Estimates, from a fitted model

Table 1. Selected properties of Ir1 S2 Tl1. ML-estimated elastic constant C44: 40.8 GPa
S1 Zn2 (RT): ML-estimated elastic constant c44 = 42 GPa
For Co1 Rh3: ML-estimated elastic constant C44 ≈ 150 GPa
At room temperature, CNbNi has an ML-estimated second-order elastic constant C44 of 101 GPa.